Estimates, from a fitted model

For each compound: ML-estimated band-gap energy [eV]; ML-estimated shear modulus [GPa]; ML-estimated bulk modulus B [GPa]; ML-estimated modulus of elasticity [GPa]
AgAlTe$_{4}$Ti: 0.53 13.1 25 34.0
AuNaO$_{8}$W$_{2}$: 2.6 34.6 80 88
Cu$_{1.8}$Mg$_{0.2}$O: 2.2 17.0 110 44.2
Ba1.84Sr0.16Sc2O5: 4.9 56 110 148
Cs$_{9}$Nb$_{3}$PdSe$_{14}$: 1.8 7.5 15 19.5
Zn$_{0.2}$Mn$_{0.8}$S: 3.0 21.8 59 57
Ag$_{3}$Ba$_{2}$NaS$_{5}$: 1.3 19.4 44 49.4
KO$_{8}$W$_{3}$Y: 1.2 74 160 190
Y2CoNiO5: 2.4 65 150 170
Al4Fe4SnS12: 1.2 27.4 52 71
GeLi$_{2}$MgSe$_{4}$: 2.3 14.7 38 38.6
V0.9Nb0.1Fe1.05Sb: 0.43 60 120 158
Ca$_{0.3}$Gd$_{1.7}$CoO$_{4}$: 3.1 66 150 168
YAg3S3: 1.8 21.1 62 56
CdAl$_{1.85}$Ga$_{0.15}$S$_{4}$: 3.9 22.8 47 59
Sr2P1.94Se3As0.06O2: 2.2 18.1 32 45.5
K3CrTe3 (P213): 1.3 7.8 15 20.1
Br$_{4}$HgKTl: 3.0 6.0 13 16.0
B$_{2}$Br$_{2}$O$_{3}$Sn (P31m, #157): 3.2 22.9 36 56
GaGdSe$_{3}$: 1.9 24.3 54 63
AlB$_{14}$Cu: 1.9 166 190 385
MnO$_{2}$Se$_{1.9}$Te$_{0.1}$Ge$_{2}$: 2.0 19.3 38 48.0
Cs$_{2}$Sn$_{0.5}$GePd$_{0.5}$Br$_{6}$: 1.8 8.1 15 20.7
Br$_{3}$CRb: 3.7 4.65 9 11.8